# ML estimates for known or invented materials

crystal & space group & theory & refractive index at long wavelengths \\
\hline
C8H8CuN4NaO2Se4 & P2_1/c, no. 14 & ML-r²SCAN+rVV10 shifted to the HSE06 gap & 2.17 \\
NaTlPb2F6 & P21/m & ML-r²SCAN+rVV10 shifted to the HSE06 gap & 1.80 \\
HgNiSe4C4N4 & Cm, no. 8 & ML-r²SCAN shifted to the HSE06 gap & 2.11 \\
Zr2Ge2Se5S2 & Cm, no. 8 & ML-r²SCAN+rVV10 shifted to the HSE06 gap & 3.00 \\
CaWFeO4 (calcium tungsten iron oxide) & Imma, no. 74 & ML-r²SCAN+U shifted to the HSE06 gap & 2.19 \\
TeH9C2S2NO3 & P1, no. 1 & ML-r²SCAN+rVV10 shifted to the HSE06 gap & 1.90 \\
TaOBr3 & P-42_1m, no. 113 & ML-r²SCAN+rVV10 shifted to the HSE06 gap & 2.14 \\
FrCaCuBr4 & P21/m & ML-r²SCAN+rVV10 shifted to the HSE06 gap & 1.83 \\
Y4Si2O7Se3 & I4_1/amd, no. 141 & ML-r²SCAN shifted to the HSE06 gap & 2.27 \\
Tl2SCl2F4 & I4/mmm, no. 139 & ML-r²SCAN shifted to the HSE06 gap & 2.02 \\
V2Ni2MoO9 (vanadium nickel molybdenum oxide) & Pc, no. 7 & ML-r²SCAN shifted to the HSE06 gap & 2.51 \\
SrTeO3 & Pnma, no. 62 & ML-r²SCAN shifted to the HSE06 gap & 1.90 \\
Cs2RbMnBr5 (cesium rubidium manganese bromide) & Pm, no. 6 & ML-r²SCAN+U+rVV10 shifted to the HSE06 gap & 1.69 \\
K10Zn4O9 & P-1 & ML-r²SCAN shifted to the HSE06 gap & 1.72 \\
PdF4 (palladium fluoride) & Cm, no. 8 & ML-r²SCAN shifted to the HSE06 gap & 2.04 \\
HfAl12Sn2O24 (hafnium aluminum tin oxide) & P2/c, no. 13 & ML-r²SCAN shifted to the HSE06 gap & 1.76 \\
KSb(CO3)2 & C2/c & ML-r²SCAN shifted to the HSE06 gap & 1.71 \\
Tm3ScAl2O9 & R-3 & ML-r²SCAN shifted to the HSE06 gap & 1.94 \\
GaAc2Sr6As3N4 & P2_12_12_1, no. 19 & ML-r²SCAN+rVV10 shifted to the HSE06 gap & 2.76 \\
Cs4InBr5 & I4 & ML-r²SCAN+rVV10 shifted to the HSE06 gap & 1.75 \\
MgAu4O8 (magnesium gold oxide) & Pc, no. 7 & ML-r²SCAN+U shifted to the HSE06 gap & 2.52 \\
CuPt2S4 (copper platinum sulfide) & Pbcm, no. 57 & ML-r²SCAN shifted to the HSE06 gap & 4.06 \\
Ac3MnCo2F15 (actinium manganese cobalt fluoride) & C2/c, no. 15 & ML-r²SCAN shifted to the HSE06 gap & 1.525 \\
Bi2CuInSe5 (bismuth copper indium selenide) & Cmc2_1, no. 36 & ML-r²SCAN shifted to the HSE06 gap with spin–orbit coupling & 3.87 \\
Ca2SrS3 & P-3m1 & ML-r²SCAN+rVV10 shifted to the HSE06 gap & 2.12 \\
N2H6Se2 & I4/mmm, no. 139 & ML-r²SCAN+rVV10 shifted to the HSE06 gap & 2.11 \\
K3Cs3Ge2Se26 & P2/c, no. 13 & ML-r²SCAN+rVV10 shifted to the HSE06 gap & 2.55 \\
Sc4Ti3O12 (scandium titanium oxide) & P-1, no. 2 & ML-r²SCAN shifted to the HSE06 gap & 2.19 \\
S4OP11 & P2, no. 3 & ML-r²SCAN+U shifted to the HSE06 gap & 2.62 \\
Rb2AgTaSe4 & Fddd & ML-r²SCAN+rVV10 shifted to the HSE06 gap & 2.22 \\
HfGeTe3 & Pnma, no. 62 & ML-r²SCAN+rVV10 shifted to the HSE06 gap & 3.63 \\
Li4AsO4(OH) & Immm & ML-r²SCAN shifted to the HSE06 gap & 1.62 \\